Machine-learning estimates, not calculations

tetragonal NiF₂ (100) deposited on trigonal SrMg₂N₂ (0001)
functional: ML-r2SCAN+rVV10
work of separation (WoS): 1.02 J/m²

tetragonal MgH₂ (100) deposited on tetragonal CuInSe₂ (101)
functional: ML-r2SCAN+rVV10
work of separation (WoS): 0.65 J/m²

TaN (101̄0) [P6̄2m] deposited on orthorhombic CaBr₂ (110)
functional: ML-r2SCAN+rVV10
remark: this method failed a lab check: work of separation
work of separation (WoS): 0.71 J/m²

B1 TbTe (100) deposited on hexagonal TaS₂ (0001)
functional: ML-r2SCAN+rVV10
work of separation (WoS): 1.34 J/m²

orthorhombic CaAg (010) deposited on full-Heusler Co₂FeAl (111)
functional: ML-r2SCAN+rVV10
work of separation (WoS): 2.35 J/m²

rhombohedral MoB₂ (011̄2) deposited on rhombohedral NaHF₂ (112̄0)
functional: ML-r2SCAN+rVV10
remark: this method failed a lab check: work of separation
work of separation (WoS): 0.94 J/m²

Fm-3m Pt(110) on I4/mmm Sr3Ti2O7(001)
functional: ML-r2SCAN+rVV10
remark: this method failed a lab check: work of separation
work of separation (WoS): 1.9 J/m²

Au (001)/LaGaO₃ (010) interface
functional: ML-r2SCAN+rVV10
remark: this method failed a lab check: a work of adhesion's change between two substrates
interfacial cleavage energy: 1.5 J/m²